Lu2Pd2O7 in C2/m, Zr on Lu's site
functional: ML-HSE06
remark: further charges may be stable
transition level above valence band (+1/0): 2.04 eV

amorphous Ge71Al29 oxynitride with 13% N
functional: ML-HSE06
remark: a learned potential made the glass
predicted gap with tail states: 3.98 eV